ML-r2SCAN shifted to the HSE06 gap predicts that AcGaMoO₆ (space group P312) has an ordinary refractive index at 589 nm of 2.24.
ML-r2SCAN+rVV10 gives C₁₀H₇CuN₇O (space group P1̄) an electron effective mass m_n* (density of states) of 14.4 m_e.